Predictions of a model fitted to DFT for real and hypothetical materials (not calculations):

Calculations on Tm2WO4(TeO3)2 (C2/c) with ML-r2SCAN+rVV10 yield a mean vibrational frequency of 354 1/cm.
Calculations on Ca4Ni3CoSi8O24 (Cmmm) with ML-r2SCAN+U yield a mean vibrational frequency of 467 1/cm.
Calculations on Ra2Ag3HBr2F4 (P-4m2) with ML-DFT-r2SCAN yield a mean vibrational frequency of 203 1/cm.
Calculations on CaZn2O3 (Pmmn) with ML-DFT-r2SCAN yield a mean vibrational frequency of 291 1/cm.
Calculations on Na3In5TeS8 (R-3m) with ML-DFT-r2SCAN yield a mean vibrational frequency of 167 1/cm.
Calculations on Rb3VO3S (R3m) with ML-DFT-r2SCAN yield a mean vibrational frequency of 249 1/cm.
Calculations on SrCoAs2O7 (P-1) with ML-r2SCAN+U yield a mean vibrational frequency of 381 1/cm.
With ML-DFT-r2SCAN, we obtain for Cu6Sn5 (C2/c) a mean vibrational frequency of 125 1/cm.
With ML-DFT-r2SCAN, we obtain for ZnSiAsSb (Cc) a mean vibrational frequency of 193 1/cm.
With ML-r2SCAN+rVV10, we obtain for Ag3NbSe2Te2 (Cmm2) a mean vibrational frequency of 129 1/cm.
With ML-r2SCAN+rVV10, we obtain for Ge6H8MnCl2S2 (P21/m) a mean vibrational frequency of 577 1/cm.
With ML-DFT-r2SCAN, we obtain for Ag2Al (Pnma) a mean vibrational frequency of 141 1/cm.
With ML-r2SCAN+U, we obtain for Fe3Ge2O8 (C2/m) a mean vibrational frequency of 382 1/cm.
With ML-r2SCAN+rVV10, we obtain for Sc3MnGaSe7 (P63) a mean vibrational frequency of 155 1/cm.
With ML-DFT-r2SCAN, we obtain for Na2HfF6 (P321) a mean vibrational frequency of 259 1/cm.
With ML-DFT-r2SCAN, we obtain for Na2Ca2P3O9N (P213) a mean vibrational frequency of 462 1/cm.